Surrogate-model predictions

Compound & Space group & System & Functional & Migration barrier [eV] \\
\hline
TaC & Fm-3m & Mo migration by the vacancy mechanism, rock-salt, on Ta's site, paired with a vacancy of Ta & surrogate r²SCAN & 4.97 \\
AlAs & F-43m & Ge migration by the interstitial mechanism, zinc-blende, charge +1 & surrogate r²SCAN & 0.92 \\
cadmium telluride & F$\bar{4}$3m, No. 216 & v$_\text{Te}$-mediated S$_\text{Te}$ diffusion, zinc-blende, neutral & ML-estimated r²SCAN & 1.61 \\
zirconia & P2$_{1}$/c, No. 14 & interstitial vanadium diffusion, monoclinic, +5 charge state & ML-estimated HSE06 & 1.92 \\
calcium fluoride & Fm$\bar{3}$m, No. 225 & v$_\text{F}$-mediated Te$_\text{F}$ diffusion, fluorite-type, -2 charge state & surrogate HSE06 & 3.3 \\
SiC & F-43m & W migration by the interstitial mechanism, 3C, charge 0 & ML-predicted HSE06 & 2.3 \\
yttrium fluoride & Pnma, No. 62 & S$_\text{i}$ migration, orthorhombic, neutral & estimated r²SCAN & 0.65 \\
lanthanum aluminate & R$\bar{3}$c, No. 167 & interstitial vanadium diffusion, rhombohedral, +1 charge state & ML-HSE06 & 1.6 \\
yttrium oxide & Ia$\bar{3}$, No. 206 & Al$_\text{i}$ migration, bixbyite, -1 charge state & ML-predicted r²SCAN & 1.26 \\
tin monoxide & P4/nmm, No. 129 & S$_\text{i}$ migration, tetragonal, neutral & estimated r²SCAN & 0.85 \\
gallium nitride & P6$_{3}$mc, No. 186 & Mo$_\text{i}$ migration, wurtzite, +4 charge state & estimated r²SCAN & 1.66 \\
YAG & Ia$\bar{3}$d, No. 230 & S$_\text{i}$ migration, garnet, +2 charge state & estimated r²SCAN & 1.25 \\
zinc sulfide & F$\bar{4}$3m, No. 216 & N$_\text{i}$ migration, zinc-blende, neutral & ML-r²SCAN & 1.52 \\
magnesium oxide & Fm$\bar{3}$m, No. 225 & Co$_\text{i}$ migration, rock-salt, -1 charge state & surrogate r²SCAN & 0.55 \\
Sc2O3 & Ia-3 & Sn migration by the interstitial mechanism, bixbyite, charge +4 & ML-r²SCAN & 2.19 \\